| crystal | symmetry | system | theory | remark | result |
|---|---|---|---|---|---|
| InSe | C2/m, no. 12 | Bi substitutional on Se (BiSe) | ML-HSE06 | further charges may be stable | charge-state transition level (0/1+) referenced to the VBM 0.4 eV |
| Mo(111)–1L GeSe interface | - | - | ML-r²SCAN+rVV10 | - | unrelaxed work of separation W_sep 4.5 J/m² |
| MgSrZn2Sn2 | P-3m1, no. 164 | - | ML-HSE06 | - | estimated band-gap energy 0.0 eV |
| junction between Al0.75In0.25As and Al0.75Ga0.25As0.3125Sb0.6875, pseudomorphic on CdSe0.3125Te0.6875(110) | - | - | ML-HSE06 + spin-orbit coupling | this method failed a lab check | barrier height for holes going from In0.25Al0.75As to Al0.75Ga0.25As0.3125Sb0.6875 -0.3 eV |
| film of Ni(111) on WB(112) | - | - | ML-r²SCAN+rVV10 | this method failed a lab check | work of interfacial separation per unit area 4.5 J/m² |
| FeBe16Sn7Ge8Sb32 | P-4 | - | ML-r2SCAN | - | bulk modulus 55 GPa |
| V5Ru4Mn | P4/mmm, no. 123 | - | ML-r2SCAN | - | estimated band-gap energy 0.0 eV |
| Ge0.21Te0.68Se0.11 glass | - | - | ML-HSE06 | a learned potential made the glass | estimated gap without tail states 1.4 eV |
| Fd-3m ZnGa2O4(100) on Fm-3m Al(100) | - | - | ML-r²SCAN+rVV10 | this method failed a lab check | interface separation energy 2.7 J/m² |
| Si0.72Y0.21Sr0.07O1.825 glass | - | - | ML-r2SCAN | a learned potential made the glass | estimated band gap (tail states included) 4.7 eV |
| Mg4SnGe2SiAs8 | P2, no. 3 | - | ML-r²SCAN+rVV10 | - | shear modulus of elasticity 28 GPa |
| amorphous Si35Y34Fe31 oxide | - | - | ML-HSE06 | a learned potential made the glass | estimated band gap (tail states included) 4.7 eV |
| Tb2Tc3Si | P6_3/mmc, no. 194 | - | ML-r2SCAN | - | ΔH_f -0.5 eV per atom |
| EuSi2 | P6/mmm, no. 191 | (10-11) slab | ML-RPBE | - | ΔE_OH* (RPBE) -0.8 eV |
| Sb0.65Se0.35 glass | - | - | ML-r²SCAN+rVV10 | a learned potential made the glass | ΔE_form 0.0 eV per atom |
| film of Rh(111) on corundum-structured Al2O3(0001) | - | - | ML-r²SCAN+rVV10 with HSE06 band edges | - | Φ_Bn 5.7 eV |